Compound & Functional & Remark & Work per unit area to separate the interface into two free surfaces [J m-2] \\
\hline
P4/mmm NbIr(110) on P42/mnm MoO2(001) & ML-r²SCAN+rVV10 & this method failed a lab check & 3.58 \\
P63/mmc Ti2InN(0001) on Pm-3m LaSn3(100) & ML-r²SCAN+rVV10 & this method failed a lab check & 3.29 \\
fcc Ni(111) grown on rhombohedral Ag3AsSe3(11-20) & ML-r²SCAN+rVV10 & this method failed a lab check & 1.87 \\
orthorhombic FeAl3Si2(110) grown on monoclinic Ta2O5(110), lattice match 2 & ML-r²SCAN+rVV10 & this method failed a lab check & 1.71 \\
rhombohedral IrF3(01-12) grown on cubic InP(100) & ML-r²SCAN+rVV10 & this method failed a lab check & 2.06 \\
hexagonal C(0001) grown on InSe(0001) (P63/mmc) & ML-r²SCAN+rVV10 & this method failed a lab check & 0.27 \\
cubic LaPt2(110) grown on orthorhombic Ca3VN3(001), lattice match 3 & ML-r²SCAN+rVV10 & this method failed a lab check & 1.98 \\
tetragonal FePt(100) grown on tetragonal MoSi2(110) & ML-r²SCAN+rVV10 & this method failed a lab check & 4.29 \\